Estimated by a model fitted to DFT

- monoclinic HfO2 (P21/c), La occupying one Hf site as a nearest neighbour of the Be-on-Hf substitution: ML-estimated HSE06 stabilization energy of the pair in Be_Hf(0) + La_Hf(-1) → Be_Hf–La_Hf(-1) 1.64 eV
- alpha-quartz SiO2 (P3221), Fe on Si's site next to Sb on Si's site: surrogate HSE06 binding energy with the Fermi level at mid-gap 1.2 eV
- alpha-Al2O3 (R-3c), Cu interstitial beside a Be atom occupying an Al site: ML-estimated HSE06 association energy for Be_Al(-1) + Cu_i(+1) → Be_Al–Cu_i(0) 1.1 eV
- silicon, In_Si substitutional defect with an extra Cl atom between lattice sites as its nearest neighbour: surrogate HSE06 pair binding energy for a Fermi level at the conduction band's bottom 0.66 eV
- β-Ga2O3, nearest-neighbour pair of a single Be interstitial and the Si-on-Ga substitution: estimated HSE06 binding energy of the +1 complex 0.06 eV
- rutile SnO2, Cr at an interstitial site and one Li atom in an interstitial position on neighbouring sites: ML-predicted HSE06 fixed-charge binding energy for Cr_i(+3) + Li_i(+1) → Cr_i–Li_i(+4) -0.91 eV
- rutile (TiO2), Sb on Ti's site next to interstitial Cl: surrogate HSE06 neutral-state association energy 0.31 eV
- litharge-type SnO, complex of a silicon atom occupying a tin site and a V_O vacancy: estimated HSE06 binding energy of the pair in charge state 0 0.08 eV